Rough figures, taken from calculations and perturbed at random.

Method: approximate r2SCAN (VASP, on a learned potential's structure, cutoff ev: 450, mesh ang: 32); property: segregation energy per defect; structure: a Σ5 twist (100) grain boundary in Cu with C in hole 1 and S for its tight atom; value: -0.44 eV.
For the Ge-site As impurity in an a-Ti$_{0.50}$(Si,Ge)0.50 film contacting Si$_{0.5}$Ge$_{0.5}$ (site 3 of sample 11, coordination shell of 1 Ti and 3 Ge), the approximate r2SCAN (VASP, unrelaxed, k points: 4) shift of the electron barrier is about -0.1 eV.
For $\mathrm{Si_{Zn}}$-$\mathrm{Cu_{Zn}}$ in wurtzite zinc oxide (P6$_{3}$mc), we find the approximate r²SCAN binding energy (positive if they attract) (Cu_Zn(0) + Si_Zn(+2) → Cu_Zn–Si_Zn(+2)) to be about 0.2 eV.
Turning to $\mathrm{H_{i}}$-$\mathrm{F_{O}}$ in rutile germanium dioxide (P4$_{2}$/mnm), the approximate HSE06 binding energy (positive if they attract) (Fermi level at the valence band's top) amounts to about -0.12 eV.
The value we adopt for the approximate r2SCAN+rVV10 with HSE06 band edges hole barrier from the lower sheet into the upper of monolayer PbO stacked on monolayer MoSeS (remark: this method failed a lab check: barrier for holes) is -1.1 eV.
Modelling migration of the Mn interstitial in zincblende zinc telluride (F$\bar{4}$3m, q = +2, unpaired electrons: 5) with approximate HSE06, one finds that the migration barrier (in all three dimensions) is about 0.08 eV.
Going by approximate HSE06, the binding energy (positive if they attract) (Mo_In(+1) + Si_In(+1) → Mo_In–Si_In(+2)) for $\mathrm{Si_{In}}$-$\mathrm{Mo_{In}}$ in bixbyite indium oxide should be 0.09 eV.
